Estimates, from a fitted model

For each compound: ML-estimated elastic constant C11 [GPa]; ML-estimated average atomic volume [Å³]; ML-estimated highest phonon frequency ω_max [cm-1]; ML-estimated shear modulus [GPa]; ML-estimated thermal conductivity [W/(m K)]
Sc$_{2}$SbAu 139 21.1 221 37.6 14.8
Co$_{0.1}$Pt$_{0.9}$ 346 14.65 195 80 46.5
KP(HSe2)2 27.5 23.7 1593 6.9 0.97
TeS$_{2}$ 23.1 26.2 376 11.8 1.79
Ta$_{3}$Cu$_{2}$ 292 15.61 254 78 23.2
Ge$_{2}$Mo$_{5}$As 388 15.06 332 110 14.2
Ni0.17V0.83 256 13.22 294 62 17.4
GeRu$_{3}$ 392 13.72 238 104 16.5
Zr$_{0.95}$Ta$_{0.05}$C$_{0.94}$ 468 13.21 510 169 29.6
InCO$_{3}$ 199 11.81 1491 37.4 4.94
Se3Au 40.7 24.3 236 14.8 1.35
Ge$_{3}$P$_{4}$ (P6$_{3}$/m) 96 21.1 410 30.8 10.0
Ag$_{0.6}$Sn$_{0.4}$ 104 20.5 159 19.8 40.2
TeSO 41.8 21.1 675 15.4 2.00
Y$_{10}$Nb$_{3}$SbO$_{25}$ 234 13.15 859 76 1.28
Nd$_{0.1}$In$_{0.9}$AsS$_{4}$ 36.3 25.1 428 11.3 1.57